Machine-learning estimates, not calculations

estimated r2SCAN+rVV10 gives β-Li₃Sb(111) with an orthorhombic BaCu₂S₂(001) overlayer a work of separation of 1.14 J m⁻².

estimated r2SCAN+rVV10 predicts that rhombohedral KDyS₂(10-14) with a MgCu2-type ScNi₂(111) overlayer (remark: this method failed a lab check: work of separation) has a work of separation of 1.45 J m⁻².

estimated r2SCAN+rVV10 predicts that rhombohedral TlBiS₂(0001) with a 1T-PtTe₂(0001) overlayer (remark: this method failed a lab check: work of separation) has a work of separation of 0.33 J m⁻².

estimated r2SCAN+rVV10 predicts that Ba(110) on Al2O3(01−12) (corundum structure) (remark: this method failed a lab check: a work of adhesion's change between two substrates) has a work of separation of 0.94 J m⁻².